# Approximate values from a learned model for real and hypothetical materials (not calculations)

With ML-r2SCAN meta-GGA, we obtain for CoSi4Rh3Se4 (space group Pm) an energy of formation of -0.54 eV per atom. Calculations on monoclinic Na<sub>2</sub>LiB<sub>3</sub>F<sub>12</sub> (space group #6) with ML-r2SCAN meta-GGA yield a hole mass of 23.9 m_e. Calculations on the BiOI(001) [P4/nmm]/GdTaO<sub>4</sub>(001) [P2/c] heterojunction with ML-r²SCAN+rVV10 with HSE06 band edges (remark: 4f levels left out) yield a valence offset (film less substrate) of 1.25 eV. Calculations on Au(111)/ML WSe<sub>2</sub> with ML-r²SCAN+rVV10 yield a unrelaxed work of separation of 0.62 J/m². With ML-HSE06 with spin–orbit coupling, we obtain for the In<sub>0.5</sub>Al<sub>0.125</sub>Ga<sub>0.375</sub>As/In<sub>0.3125</sub>Ga<sub>0.6875</sub>As heterojunction on a (001) InAs substrate (remark: this method failed a lab check) a hole barrier from the first layer into the second of -0.15 eV. With ML-HSEsol, we obtain for trigonal AgHg<sub>2</sub>Nb<sub>3</sub>O<sub>10</sub> (space group #156) a predicted band gap of 2.14 eV. Calculations on yttrium replacing sodium (YNa) in cubic Na<sub>2</sub>PtH<sub>6</sub> (space group #225) with ML-r²SCAN with HSE06 band edges (remark: further charges may be stable) yield a transition level above valence band (+1/0) of 4.30 eV. Calculations on monoclinic Ca<sub>3</sub>Ag<sub>4</sub>In<sub>2</sub> (space group #12) with ML-r2SCAN meta-GGA yield a shear modulus of 17.8 GPa. Calculations on monolayer BiOCl on Os(10-10) with ML-r²SCAN+rVV10 with HSE06 band edges (remark: this method failed a lab check) yield an electron barrier of -0.22 eV. With ML-r2SCAN meta-GGA, we obtain for a trigonal La<sub>2</sub>O<sub>3</sub>(0001) slab (space group #164) an ionization potential of 5.64 eV. Calculations on an orthorhombic ThZr<sub>3</sub>C<sub>6</sub>S<sub>4</sub>(001) slab (space group #65) with ML-r2SCAN meta-GGA yield a surface energy of 0.20 J/m². Calculations on the AgIn<sub>5</sub>Se<sub>8</sub>(001) [P-42m]/SrSi<sub>6</sub>N<sub>8</sub>(010) [Imm2] heterojunction with ML-r²SCAN+rVV10 with HSE06 band edges yield a valence offset (film less substrate) of 0.80 eV. Calculations on the ZnGeP<sub>2</sub>(110) [I-42d]/CdSe(11-20) [P6<sub>3</sub>mc] heterojunction with ML-r²SCAN+rVV10 with HSE06 band edges yield a valence offset (film less substrate) of 0.66 eV. With ML-r²SCAN+rVV10, we obtain for Rb4ZnBP3 (space group R-3m) a hole mass of 1.73 m_e. Calculations on amorphous Si58Al31La11 oxide with ML-r2SCAN meta-GGA (remark: a learned potential made the glass) yield a formation energy of -3.07 eV/atom. With ML-r²SCAN+rVV10, we obtain for Sc2In4Si3Se11 (space group P-1) a hole mass of 0.97 m_e.